amorphous Ta68Cu21Si11 oxide by ML-r2SCAN with HSE06's shift (remark: a learned potential made the glass; this method failed a lab check) -> estimated Tauc-plot optical bandgap 4.48 eV
P42/mnm FeF2(110) on Cmc21 ZrGeTe4(010) by ML-r2SCAN+rVV10 with HSE06 band edges -> VBM of FeF2 relative to ZrGeTe4 -1.23 eV